Estimated by a model fitted to DFT

w-AlN, Hf<sub>Al</sub>-C<sub>i</sub> pair by ML-estimated hybrid DFT (HSE06) (remark: shallow levels aren't counted) -> transition level below conduction band (0/-1) 2.41 eV